A fitted model's guesses for known or invented materials.

Q: What does ML-DFT-r2SCAN give for SnGaNd (#189)?
A: The ε$_{2}$^inter(0.75 eV) is 49.5.

Q: What does ML-r2SCAN+rVV10 give for NiSb3Te (P21/m)?
A: The ε$_{2}$^inter(0.75 eV) is 46.5.

Task: estimate the ML-DFT-r2SCAN result for Sn$_{6}$Ag$_{6}$Zn (#191).
Answer: ε$_{2}$^inter(0.75 eV) 92

Q: What does ML-DFT-r2SCAN give for LaRu$_{2}$SiZr (#63)?
A: The ε$_{2}$^inter(0.75 eV) is 42.7.

Task: estimate the ML-DFT-r2SCAN result for InAg$_{14}$Cu (#38).
Answer: ε$_{2}$^inter(0.75 eV) 38.8

Task: estimate the ML-DFT-r2SCAN result for Zn$_{2}$Nb$_{3}$Ga (#123).
Answer: ε$_{2}$^inter(0.75 eV) 39.9

Task: estimate the ML-DFT-r2SCAN result for WV3C (Pnma).
Answer: ε$_{2}$^inter(0.75 eV) 51.1

Task: estimate the ML-DFT-r2SCAN result for Au$_{12}$PtCu$_{12}$Ga$_{4}$Ca$_{2}$ (#10).
Answer: ε$_{2}$^inter(0.75 eV) 73